Estimated by a model fitted to DFT

{"compound": "4H-SiC", "system": "In atom occupying a C site next to Sn at a C site", "method": "ML-HSE06", "E_B (neutral) [eV]": 0.34}
{"compound": "anatase (TiO2)", "system": "complex of the vanadium interstitial and Al replacing Ti", "method": "ML-predicted HSE06 hybrid DFT", "remark": "shallow levels aren't counted", "(1-/0) acceptor level below the conduction band [eV]": 0.11}
{"compound": "wurtzite GaN", "system": "F-on-N substitution directly beside the Te-on-N substitution", "method": "estimated HSE06", "stabilization energy of the pair in F_N(0) + Te_N(+1) → F_N–Te_N(+1) [eV]": 1}
{"compound": "wurtzite BeO", "space_group": "P63mc", "system": "single Fe atom replacing Be as a nearest neighbour of one Te atom in place of a host O atom", "method": "estimated HSE06", "binding energy for E_F pinned at the conduction band's bottom [eV]": 0.33}
{"compound": "bixbyite Sc2O3", "system": "diffusing W interstitials carrying total charge +6", "method": "estimated r2SCAN", "migration barrier [eV]": 2.36}
{"compound": "α-quartz SiO2", "system": "extra, interstitial Na atom beside substitutional P on the Si sublattice", "method": "ML-HSE06", "binding energy of the +2 complex [eV]": -1.29}
{"compound": "cubic ZnS", "system": "F on S's site next to Mg on Zn's site", "method": "ML-estimated HSE06", "binding energy for E_F pinned at the conduction band's bottom [eV]": 0.57}
{"compound": "2H-WSe2", "system": "Si on the W sublattice directly beside N substituting for Se", "method": "estimated HSE06", "binding energy with the Fermi level at the valence band's top [eV]": 0.02}
{"compound": "diamond (C)", "system": "F at an interstitial site next to vanadium at an interstitial site", "method": "ML-HSE06", "remark": "shallow levels aren't counted", "transition level ε(+1/0) measured from the VBM [eV]": 2.97}
{"compound": "baddeleyite-type HfO2", "system": "Nb on Hf's site next to interstitial F", "method": "surrogate HSE06", "binding energy of the complex formed via Nb_Hf(-1) + F_i(-1) → Nb_Hf–F_i(-2) [eV]": -0.03}
{"compound": "α-Al2O3", "system": "Nb at a site normally held by Al with C at an interstitial site as its nearest neighbour", "method": "ML-predicted HSE06", "binding energy in the neutral charge state [eV]": 2.44}
{"compound": "diamond cubic Si", "space_group": "Fd-3m", "system": "complex of B at a Si site and a S_Si substitution", "method": "estimated HSE06", "remark": "shallow levels aren't counted", "depth of the +1/0 level below the CBM [eV]": 0.3}
{"compound": "2H-AlN", "system": "Si on Al's site next to interstitial Cl", "method": "ML-predicted HSE06", "remark": "shallow levels aren't counted", "ε(+2/+1) referenced to the valence band edge [eV]": 2.42}
{"compound": "zinc-blende GaAs", "space_group": "F-43m", "system": "nearest-neighbor pair of Zr in place of one Ga atom and Sb replacing a Ga atom", "method": "estimated HSE06", "binding energy (positive if they attract) (Sb_Ga(+2) + Zr_Ga(+1) → Sb_Ga–Zr_Ga(+3)) [eV]": -0.55}
{"compound": "Si3N4", "system": "Pt_int, q = +1, β-phase", "method": "ML-estimated r2SCAN", "hopping barrier for long-range diffusion [eV]": 0.51}
{"compound": "Ge-I", "system": "C substituting for Ge next to a Te atom occupying a Ge site", "method": "ML-predicted HSE06", "binding energy of the neutral pair [eV]": 0.42}
{"compound": "orthorhombic Si2N2O", "system": "Sn on Si's site next to a vacancy of O", "method": "ML-predicted HSE06", "binding energy (positive if they attract) (Sn_Si(0) + v_O(+2) → Sn_Si–v_O(+2)) [eV]": 1.16}
{"compound": "baddeleyite (ZrO2)", "system": "P_O substitutional defect paired with substitutional Hf on the Zr site at nearest-neighbour distance", "method": "ML-estimated HSE06", "remark": "shallow levels aren't counted", "thermodynamic charge transition level (+7/+5) from the valence band [eV]": 1.4}
{"compound": "SiGe, ordered as zinc blende (the real alloy is random)", "system": "complex of tin on the germanium site and a copper interstitial", "method": "ML-HSE06", "remark": "shallow levels aren't counted", "+1/-1 charge-state transition energy above the VBM [eV]": 1}
{"compound": "beta-Ga2O3", "space_group": "C2/m", "system": "first-neighbour pair formed by substitutional Zr on the Ga site and Cu substituting for Ga", "method": "ML-estimated HSE06", "complex binding energy, Cu_Ga(0) + Zr_Ga(+1) → Cu_Ga–Zr_Ga(+1) [eV]": 0.16}
{"compound": "rhombohedral LaAlO3", "system": "Ga on La's site next to N on O's site", "method": "ML-estimated HSE06", "remark": "shallow levels aren't counted", "+5/+4 thermodynamic level below the CBM [eV]": 5.2}
{"compound": "SnO2", "space_group": "P42/mnm", "system": "Te migration by the vacancy mechanism, rutile, on O's site, paired with a vacancy of O, charge 0", "method": "ML-predicted r2SCAN", "migration barrier [eV]": 3.17}
{"compound": "h-BN", "space_group": "P63/mmc", "system": "F interstitial next to one In atom in place of a host B atom", "method": "estimated HSE06", "neutral complex dissociation energy [eV]": 1.74}
{"compound": "InP", "space_group": "F-43m", "system": "Cd migration by the vacancy mechanism, zinc-blende, on In's site, paired with a vacancy of In, charge -4", "method": "estimated r2SCAN", "hopping barrier for long-range diffusion [eV]": 1.79}
{"compound": "bixbyite In2O3", "system": "complex of sodium substituting for indium and a P_In substitution", "method": "surrogate HSE06", "pair binding energy at total charge 0 [eV]": 2}
{"compound": "rock-salt MgO", "system": "nearest-neighbor pair of a N_O substitution and iron in place of one magnesium atom", "method": "ML-estimated HSE06", "remark": "shallow levels aren't counted", "transition level below conduction band (+1/0) [eV]": 4.69}
{"compound": "Hf0.5Zr0.5O2 in hafnia's polar orthorhombic form, with Hf and Zr in alternate (001) planes", "system": "single Mn atom replacing Hf directly beside the C_Zr substitutional defect", "method": "estimated HSE06", "binding energy (attraction positive) for C_Zr(-4) + Mn_Hf(-3) → C_Zr–Mn_Hf(-7) [eV]": -0.91}
{"compound": "InGaZnO4", "space_group": "P2/m", "system": "Sc-on-Ga substitution in the first coordination shell of the O interstitial, an ordered alloy", "method": "ML-estimated HSE06", "remark": "shallow levels aren't counted", "E_C − ε(0/-2) [eV]": 0.33}